Estimates from a network trained on simulations for materials that may not exist:

Task: estimate the ML-r²SCAN result for the Ta2Cu3Re5 (110) surface (#123).
Answer: electron work function 4.8 eV